Machine-learning estimates, not calculations

According to ML-predicted DFT-HSE06, P on O's site next to interstitial Cu in monoclinic HfO2 (space group P21/c) has an association energy (isolated defects minus complex) for Fermi level at the host's own trapped hole's level of -3.37 eV.